Estimates, from a fitted model

compound | ML-estimated photoelectric work function [eV]
CrP0.97Sb0.03S4 is 4.92
Cs0.9Ba0.1 is 1.98
P3m1 ErSeBr is 4.97
Sn3Se4 is 4.99
Mg2N is 3.66
BiSn5NbI6O6 is 4.86
CeTeBr is 3.90
AgTaNa2O4 is 4.51
CuV2S3.85Au0.15 is 5.37
Fe3Pt4 is 4.66
BiInNd4O9 is 4.43
Sn0.95Fe0.05 is 4.35
CsCu2Br2 is 3.90
SnZn2BaSe4S is 5.15
bismuth selenochloride is 5.16
tin(II) metaphosphate is 5.10